Properties predicted by machine learning for real and hypothetical materials (not calculations).

When a neutral vacancy on the Zn sublattice in ZnBiSbO (No. 129) (Zn-rich) is calculated with ML-r²SCAN, the change of net moment is -0.01 μB.
When a neutral vacancy on the La sublattice in Rh$_9$LaO$_4$ (No. 140) (La-rich) is calculated with ML-r²SCAN, the change of net moment is 0.02 μB.